Machine-learning estimates, not calculations

monoclinic ScTaO4(010)/rhombohedral MgPdF6(01-12) junction; ML-estimated r2SCAN+rVV10; work of separation: 1 J/m²
trigonal Er2O2Se(0001)/cubic SrTiO3(100) junction; ML-estimated r2SCAN+rVV10; work of separation: 1.4 J/m²
cubic ZrRu(100)/trigonal Rb2PtC2(10-10) junction; ML-estimated r2SCAN+rVV10 (remark: this method failed a lab check: work of separation); work of separation: 0.6 J/m²
Im-3m Mo(100) on Pnma Pd3B(110); ML-estimated r2SCAN+rVV10; work of separation: 4.1 J/m²
CsCl-type PrCd(100)/cubic Mo3Si(100) junction; ML-estimated r2SCAN+rVV10; work of separation: 3.2 J/m²
Cmcm InI(010) on P42/mnm ZnSb2O6(100); ML-estimated r2SCAN+rVV10; work of separation: 0.6 J/m²
I4/mmm TiAl3(112) on I4/mmm MoSi2(001); ML-estimated r2SCAN+rVV10; work of separation: 2.9 J/m²
bcc V(100)/hexagonal AlN(10-10) junction; ML-estimated r2SCAN+rVV10 (remark: this method failed a lab check: work of separation); work of separation: 2.8 J/m²
tetragonal Nb3B2(110)/orthorhombic In4Te3(010) junction; ML-estimated r2SCAN+rVV10 (remark: this method failed a lab check: work of separation); work of separation: 1.8 J/m²
WC-type MoP(0001)/TiSi2(001) [Cmcm] junction; ML-estimated r2SCAN+rVV10; work of separation: 4.8 J/m²
cubic ZrRu(111)/delafossite PtCoO2(0001) junction; ML-estimated r2SCAN+rVV10; work of separation: 5.5 J/m²
hexagonal ZrB2(11-20)/orthorhombic InVO4(011) junction; ML-estimated r2SCAN+rVV10 (remark: this method failed a lab check: work of separation); work of separation: 2.2 J/m²
tetragonal WSi2(110)/TiSi2(021) [Cmcm] junction; ML-estimated r2SCAN+rVV10; work of separation: 2.8 J/m²
C49 ZrSi2(021)/hexagonal CdSe(10-10) junction; ML-estimated r2SCAN+rVV10 (remark: this method failed a lab check: work of separation); work of separation: 0.8 J/m²
rhombohedral Bi(0001)/rhombohedral NiCl2(0001) junction; ML-estimated r2SCAN+rVV10 (remark: this method failed a lab check: work of separation); work of separation: 0.3 J/m²
cubic NaF(100)/orthorhombic CaTiO3(001) junction; ML-estimated r2SCAN+rVV10; work of separation: 0.5 J/m²
L21 Co2FeAl(110)/cubic Ba2MgWO6(111) junction; ML-estimated r2SCAN+rVV10 (remark: this method failed a lab check: work of separation); work of separation: 0.8 J/m²
tetragonal Mn3Ga(001)/double perovskite Ca3WO6(010) junction; ML-estimated r2SCAN+rVV10 (remark: this method failed a lab check: work of separation); work of separation: 1.7 J/m²
bcc Mo(110)/cubic Mo3Ga(110) junction; ML-estimated r2SCAN+rVV10; work of separation: 5 J/m²
P6/mmm TaB2(10-12) on P63/mmc Ti3SiC2(10-12); ML-estimated r2SCAN+rVV10; work of separation: 4.3 J/m²
orthorhombic Sb2S3(100)/orthorhombic LaGaO3(100) junction; ML-estimated r2SCAN+rVV10; work of separation: 0.5 J/m²
tetragonal PtS(100)/β-PbF2(110) junction; ML-estimated r2SCAN+rVV10; work of separation: 0.8 J/m²
orthorhombic ScSi(010)/B2 TbMg(110) junction; ML-estimated r2SCAN+rVV10; work of separation: 1.8 J/m²
CuPd(110) on Sn-ended Zr2SnC(0001) (211 MAX structure); ML-estimated r2SCAN+rVV10 (remark: this method has passed no lab check, and failed one on pairs that react); work of separation: 3.2 J/m²